Within ML-r2SCAN+U, the NdMoO3(100) surface in Pnma, No. 62 is found to have a γ_surf of 1.58 J/m2. Within ML-r2SCAN+rVV10, the neutral tellurium vacancy (VTe) in BiSb5TeO3 in Pmm2, No. 25 (Te-rich growth conditions) is found to have a formation energy of 1.38 eV. Within ML-r2SCAN+rVV10, 2L-MoCu2Se4 (remark: this method failed a lab check) is found to have a separation energy per unit area of 0.316 J/m2. Within ML-r2SCAN+rVV10, quasi-harmonic to first order, SnSe in R3m is found to have a r2SCAN-calculated average linear thermal expansivity at room temperature of 14.5 ×10⁻⁶ K⁻¹. Within ML-r2SCAN+rVV10 with HSE06 band edges, HfGe2(010)/SrWO4(001) (remark: this method failed a lab check) is found to have an n-type barrier height of 0.96 eV. the Mg3Sc2GeS4(110) surface in Cm, No. 8 was studied in ML-r²SCAN, where its ionization potential equals 4.21 eV. MnPt7Ge2Bi2 in P3m1 was studied in ML-r²SCAN, where its shear modulus equals 41.0 GPa. Within ML-r2SCAN+U, Sc2AlCrO6 in R3, No. 146 is found to have a B0 of 208 GPa. amorphous SiO2/HfO2 with an oxide layer of 50% Ge and 50% U was studied in ML-r²SCAN (remark: a learned potential made the glass; this method failed a lab check; the HfO2 is largely crystalline), where its Vt shift equals -0.202 V. tantalum carbide in P-62m, No. 189 was studied in ML-r²SCAN, where its intrinsic resistivity at 300 K equals 21.9 μΩ cm. Within ML-HSE06, a cobalt dopant on a beryllium site (CoBe) in beryllium oxide in P42/mnm, No. 136 (remark: further charges may be stable) is found to have a trap level Et − Ev (+/0) of 1.98 eV. Within ML-r²SCAN, the SrWON2(11-1) surface in P1, No. 1 is found to have a γ_surf of 1.34 J/m2. Within ML-r2SCAN+rVV10, 1L MoSSe (S side down) on an Y(0001) electrode is found to have a rigid work of separation of 2.52 J/m2. Cs2Zr9Ru12In5As2 in P-4m2, No. 115 was studied in ML-r²SCAN, where its predicted E_gap equals 0.00 eV. a-InNdO3 on GaN was studied in ML-r2SCAN with hybrid band edges (remark: a learned potential made the glass; this method failed a lab check; 4f levels left out), where its electron injection barrier equals -0.38 eV. Within ML-r2SCAN+rVV10 with HSE06 band edges, V(100)/cubic ZnS(110) (remark: this method failed a lab check) is found to have an n-type barrier height of 1.04 eV. A nitrogen dopant on a tellurium site (NTe) in Ge2TeSe in Pm, No. 6 was studied in ML-HSE06 (remark: further charges may be stable), where its trap level Et − Ev (0/-) equals 0.00 eV. Within ML-r²SCAN, Ga2Te in P-3m1, No. 164 is found to have an intrinsic resistivity at 300 K of 25.6 μΩ cm. Gd4Rh2S4O5 in Pm, No. 6 was studied in ML-r2SCAN+D4, where its formation enthalpy equals -2.52 eV atom⁻¹. W4InP in P4/mcc was studied in ML-r²SCAN, where its plasma energy equals 3.84 eV. LiSrLuS3 in C2/m was studied in ML-r2SCAN and r2SCAN+rVV10, where its electronic dielectric constant equals 5.05. the Sn2Mo2O11(001) surface in Pmmn, No. 59 was studied in ML-r²SCAN, where its ionization potential equals 8.46 eV. Within ML-r²SCAN, Y4Ni3Ir in Pmm2, No. 25 is found to have a plasma energy of 3.57 eV. amorphous 52.7La2O3-20Al2O3-18.2SiO2-9.1Ta2O5 (mol%) was studied in ML-HSE06 (remark: a learned potential made the glass), where its predicted band gap Eg including band-tail states equals 5.28 eV. the VIr/c-BN(001) interface was studied in ML-r2SCAN with HSE06 band edges (remark: this method failed a lab check), where its n-type barrier height equals 3.39 eV. the CsGeSe2(011) surface in P21/c, No. 14 was studied in ML-r2SCAN+rVV10, where its ionization potential equals 4.07 eV. Within ML-r²SCAN, the (121) surface of AcInSe3 in Pnma is found to have an ionization potential of 5.60 eV. Within ML-r2SCAN+rVV10, amorphous As16Si4Se52S28 (remark: a learned potential made the glass) is found to have a formation energy E_f of -0.02 eV atom⁻¹. Within ML-r2SCAN+rVV10 with HSE06 band edges, the RbAu(110)/tetragonal GeO2(100) heterojunction, fit 3 is found to have a barrier height for holes going from the film to the substrate of 3.95 eV. Mg2HgTe3 in Cc, No. 9 was studied in ML-r2SCAN+rVV10 (remark: without LO-TO splitting), where its highest-frequency Γ mode without LO–TO splitting equals 264 cm^-1. Within ML-r²SCAN, Na2Co2USe4 in P-3m1, No. 164 is found to have a formation enthalpy of -1.01 eV atom⁻¹. the InAlP (In fraction 0.5625)/GaAsP (P fraction 0.125) heterojunction (substrate: GaAs(001)) was studied in ML-HSE06+SOC (remark: this method failed a lab check), where its barrier height for holes going from the first layer to the second layer equals -0.65 eV.